Estimates, from a fitted model

Columns: ML-estimated volume per atom [Å³]; ML-estimated coefficient of thermal conductivity [W/(m K)]; ML-estimated melting point T_m [K]; ML-estimated isotropic shear modulus [GPa]; ML-estimated Debye temperature θ_D [K]
orthorhombic IrCsF7 (Pnma): 17.38 1.01 451 7.7 153
Fe3H24O6Se4P6: 12.28 1.78 526 9.5 267
Ni3Tb2Ge5: 16.49 15.0 1421 56 331
Cu6Ga21Mn13: 14.30 12.9 1027 55 365
CsSi3H7N2O5: 12.34 1.45 679 13.0 322
hexagonal AgAl4P (P-6m2): 17.42 37.3 960 34.3 352
Li3Ge3Au2: 16.09 20.5 968 27.5 245
TaSeCl: 21.2 8.6 1382 28.0 209
Co2Ta2O7: 11.17 3.18 1957 77 447
MgFCl0.81Br0.19: 16.93 3.66 1144 26.5 384
Cr2CN2Cl2: 16.72 4.42 974 21.3 302
monoclinic Ta2AlPSe10 (Pc): 25.9 0.94 1071 13.0 174
P-1 La6CoBr10: 33.4 0.76 1125 10.9 155
Rb3GeF7: 17.28 0.86 931 13.2 241
AuH3NCl3: 16.79 0.93 364 5.1 153
V4NdRbS12: 22.6 1.25 1203 16.8 248